# ML estimates for real and hypothetical materials (not simulated directly)

ML-DFT-r2SCAN predicts that tetragonal ordered BaZn₀.₇₅Mg₀.₂₅ (space group I4/mmm, tetragonal) has an imaginary part of the interband dielectric function at 1.25 eV of 14.4.
ML-DFT-r2SCAN gives rhombohedral HfPtRu₄ (space group R3m, rhombohedral) an imaginary part of the interband dielectric function at 1.25 eV of 64.